We used a machine-learned model to estimate what the named method would give for every value below; these are not calculations or measurements. Some random noise has been added.

The surrogate DFT-r2SCAN data give the interfacial work of separation for Ag (111) on fluorite-structured NiSi2 (111) with an amount of Si equivalent to 0.14 ML between them (remark: not checked against measurements) as 1.26 J m⁻².
Question: For NiAl (110) on CrB-structured VB (101) with 1.2e15 atoms/cm² of O where the two meet (remark: this method has passed no lab check, and failed one on pairs that react), what is the relaxed work of separation in surrogate r²SCAN+rVV10? Answer: 0.8 J m⁻².
With the surrogate r²SCAN+rVV10 functional, the relaxed separation work (lower of the values for leaving the impurity on the film or on the substrate) for SiC (11-20) (4H type) coated with Sn (100), with a sheet density of 1.1e15 S atoms per cm² at the boundary (remark: this method failed its lab check) works out to 0.8 J m⁻².
Checked the surrogate DFT-r2SCAN separation energy per unit area (after relaxation, impurity kept on the side that minimizes the energy) for Os (0001) in contact with delafossite-structured PtCoO2 (01-12) across an interface containing 0.42 ML of F (remark: not checked against measurements) and got 1.1 J m⁻².
Entry for a single Cr interstitial bound to a vacancy decorated with one S on adjacent substitutional sites in diamond-cubic Ge (remark: all defects neutral): surrogate DFT-HSE06 interstitial trapping energy = about 3.19 eV.
According to surrogate DFT-r2SCAN, the best-site segregation energy for the H_i defect at the boundary between Si (110) and a film of La (remark: an idealized interface) equals about -1.86 eV.
Here the segregation energy per atom (most stable interface position minus a position inside the semiconductor) for the RhSn/Si (111) interface with an extra Fe atom between lattice sites (remark: an idealized interface) is given by surrogate DFT-r2SCAN as -2.9 eV.
Note that the surrogate DFT-HSE06 interstitial-to-cluster binding energy for the O_i defect bound to a vacancy with three Te on neighbouring lattice sites in Si (remark: all defects neutral) is about 0.9 eV.
For reference, the surrogate DFT-r2SCAN best-site segregation energy (interface minus semiconductor interior) for Al on a host lattice site at the boundary between Si (100) and a film of HfGe2 (remark: an idealized interface) is -1.16 eV.
The segregation energy obtained with surrogate DFT-r2SCAN for a substitutional B atom at the buried interface of ScIr-covered SiGe (110) (remark: an idealized interface) is -0.47 eV.
The surrogate DFT-r2SCAN data give the relaxed separation work (lower of the values for leaving the impurity on the film or on the substrate) for Cu (001) on ζ-Fe2N-structured W2C (111) with 1/4 ML of Cl trapped beneath the film (remark: not checked against measurements) as 0.6 J m⁻².
In this work, the stepwise interstitial binding energy for a monovacancy with four Bi substituted in its first shell in diamond-cubic germanium (No. 227) with Ta at an interstitial site attached (remark: all defects neutral) at the surrogate DFT-HSE06 level is about 1.2 eV.
With the surrogate DFT-HSE06 functional, the association energy (neutral pair from neutral constituents, positive = bound) for a defect pair of a B monovacancy and a Sb dopant on a B site in c-boron nitride works out to 6.10 eV.
In the case of the H–W complex (Hᵢ–Wᵢ) in Ge, the binding energy of the complex for neutral defects (energy released on pairing) from surrogate DFT-HSE06 is 1.8 eV.
The predicted interfacial segregation energy for Rh2Si on Si (111) with a substitutional As atom at the interface (remark: an idealized interface), using surrogate DFT-r2SCAN, is -0.8 eV.
